Formula  Symmetry  Case  Method  Remark  Result
PPdIn  #189  one indium and one palladium atom with their lattice sites swapped, charge: 0  ML-DFT (r2SCAN)  -  antisite pair formation energy (nearby sites) 1.2 eV
Zr3Ru2F6  P-62m  -  ML-r²SCAN+rVV10  -  formation energy -2.8 eV atom⁻¹
AcCrO4  #14  300 K  ML-r²SCAN+U  -  phonon thermal conductivity of the isotopically pure crystal 2.3 W/m-K
La4S3I(10-10) surface  #194  -  ML-r²SCAN+rVV10  -  specific surface energy 0.9 J m-2
Ca7Mg8NiO16  #94  -  ML-r²SCANh  without LO-TO splitting  top zone-centre optical mode 604 cm^-1
ordered Ba0.125Sr0.875CeAg2O4  #4  -  ML-DFT (r2SCAN)  -  electron band mass 39 mₑ
YSc7Br8O8  #1  300 K  ML-r²SCAN+rVV10  -  phonon thermal conductivity of the isotopically pure crystal 2.3 W/m-K
a-Zn0.45Ga0.26Sn0.18W0.11O1.53  -  -  ML-r²SCAN+rVV10  a learned potential made the glass  modulus of elasticity 96 GPa
VSi31O64  #5  -  ML-r²SCAN and r²SCAN+rVV10  -  static ε_r 4.9
Cs4IrS4  I-42m  -  ML-r²SCAN+rVV10  -  electron band mass 10 mₑ
InGeTe  R-3m  -  ML-hybrid DFT (HSE06)  -  estimated bandgap 0.5 eV
FeSrTlGeSe4  #82  -  ML-r²SCAN+rVV10  -  formation energy -0.8 eV atom⁻¹